Q: What does an ML model of a dielectric-dependent hybrid + spin-orbit coupling give for β-Al0.75Ga1.25O3/β-Al0.25In0.25Ga1.5O3 on β-Al1.25In0.25Ga0.5O3(−201) (remark: this method failed a lab check)?
A: The CBO (β-Al₀.₂₅In₀.₂₅Ga₁.₅O₃ relative to β-Al₀.₇₅Ga₁.₂₅O₃) is -0.50 eV.

Task: estimate the ML model of a dielectric-dependent hybrid + spin-orbit coupling result for PbHfₓTi₁₋ₓO₃ (x = 0.25)/LaAlₓSc₁₋ₓO₃ (x = 0.25) on a (001) LaAlO₃ substrate (remark: this method failed a lab check).
Answer: CBO (LaAl₀.₂₅Sc₀.₇₅O₃ relative to PbHf₀.₂₅Ti₀.₇₅O₃) 2.77 eV

Q: What does an ML model of a dielectric-dependent hybrid + spin-orbit coupling give for La0.5Y0.5Al0.25Sc0.75O3/KNbO3 on NaNbO3(001) (remark: this method failed a lab check)?
A: The CBO (KNbO₃ relative to La₀.₅Y₀.₅Al₀.₂₅Sc₀.₇₅O₃) is -3.62 eV.

Q: What does an ML model of a dielectric-dependent hybrid + spin-orbit coupling give for BaₓSr₁₋ₓHfO₃ (x = 0.5)/Y₀.₅Bi₀.₅Sc₀.₂₅Lu₀.₇₅O₃ on a (001) NdScO₃ substrate (remark: this method failed a lab check)?
A: The CBO (Y₀.₅Bi₀.₅Sc₀.₂₅Lu₀.₇₅O₃ relative to Ba₀.₅Sr₀.₅HfO₃) is -0.26 eV.

Task: estimate the ML model of a dielectric-dependent hybrid + spin-orbit coupling result for AgNbO₃/BiGaₓLu₁₋ₓO₃ (x = 0.5) on a (001) SrSnO₃ substrate (remark: this method failed a lab check).
Answer: CBO (BiGa₀.₅Lu₀.₅O₃ relative to AgNbO₃) 1.39 eV

Q: What does an ML model of a dielectric-dependent hybrid + spin-orbit coupling give for LaGaO₃/LaAlₓSc₁₋ₓO₃ (x = 0.75) on a (001) GdScO₃ substrate (remark: this method failed a lab check)?
A: The CBO (LaAl₀.₇₅Sc₀.₂₅O₃ relative to LaGaO₃) is 0.44 eV.

Task: estimate the ML model of a dielectric-dependent hybrid + spin-orbit coupling result for β-Al0.25In0.25Ga1.5O3/β-AlIn0.25Ga0.75O3 on β-Ga2O3(010) (remark: this method failed a lab check).
Answer: CBO (β-AlIn₀.₂₅Ga₀.₇₅O₃ relative to β-Al₀.₂₅In₀.₂₅Ga₁.₅O₃) 0.63 eV

Q: What does an ML model of a dielectric-dependent hybrid + spin-orbit coupling give for β-Al1.25In0.25Ga0.5O3/β-In0.25Ga1.75O3 on β-Al0.75In0.25GaO3(010) (remark: this method failed a lab check)?
A: The CBO (β-In₀.₂₅Ga₁.₇₅O₃ relative to β-Al₁.₂₅In₀.₂₅Ga₀.₅O₃) is -0.97 eV.

Task: estimate the ML model of a dielectric-dependent hybrid + spin-orbit coupling result for β-(AlₓGa₁₋ₓ)₂O₃ (x = 0.125)/β-Ga₂O₃ on a (010) β-AlGaO₃ substrate (remark: this method failed a lab check).
Answer: CBO (β-Ga₂O₃ relative to β-Al₀.₂₅Ga₁.₇₅O₃) -0.27 eV

Q: What does an ML model of a dielectric-dependent hybrid + spin-orbit coupling give for PbHfO₃/KTaₓNb₁₋ₓO₃ (x = 0.25) on a (001) SrHfO₃ substrate (remark: this method failed a lab check)?
A: The CBO (KTa₀.₂₅Nb₀.₇₅O₃ relative to PbHfO₃) is -1.18 eV.

Task: estimate the ML model of a dielectric-dependent hybrid + spin-orbit coupling result for CaZrₓGe₁₋ₓO₃ (x = 0.5)/NaTaO₃ on a (001) Ba₀.₅Ca₀.₅HfO₃ substrate (remark: this method failed a lab check).
Answer: CBO (NaTaO₃ relative to CaZr₀.₅Ge₀.₅O₃) -1.76 eV

Q: What does an ML model of a dielectric-dependent hybrid + spin-orbit coupling give for β-Al₁.₂₅In₀.₅Ga₀.₂₅O₃/β-Ga₂O₃ on a (010) β-Al₀.₂₅In₀.₂₅Ga₁.₅O₃ substrate (remark: this method failed a lab check)?
A: The CBO (β-Ga₂O₃ relative to β-Al₁.₂₅In₀.₅Ga₀.₂₅O₃) is -0.44 eV.

Task: estimate the ML model of a dielectric-dependent hybrid + spin-orbit coupling result for KTaO₃/SrHfO₃ on a (001) LaScO₃ substrate (remark: this method failed a lab check).
Answer: CBO (SrHfO₃ relative to KTaO₃) 2.36 eV

Task: estimate the ML model of a dielectric-dependent hybrid + spin-orbit coupling result for PbTiO₃/PbHfₓTi₁₋ₓO₃ (x = 0.5) on a (001) PbHfO₃ substrate (remark: this method failed a lab check).
Answer: CBO (PbHf₀.₅Ti₀.₅O₃ relative to PbTiO₃) 0.74 eV

Task: estimate the ML model of a dielectric-dependent hybrid + spin-orbit coupling result for AgNbO₃/BaₓSr₁₋ₓZrO₃ (x = 0.5) on a (001) KTaO₃ substrate (remark: this method failed a lab check).
Answer: CBO (Ba₀.₅Sr₀.₅ZrO₃ relative to AgNbO₃) 2.17 eV

Q: What does an ML model of a dielectric-dependent hybrid + spin-orbit coupling give for NaTaO₃/PbZrO₃ on a (001) GdYO₃ substrate (remark: this method failed a lab check)?
A: The CBO (PbZrO₃ relative to NaTaO₃) is 0.17 eV.